Machine-learning estimates, not calculations

1. diamond cubic Si, one Re atom in place of a host Si atom directly beside C at a site normally held by Si: ML-HSE06 (remark: shallow levels aren't counted) transition level above valence band (+1/0) 0.85 eV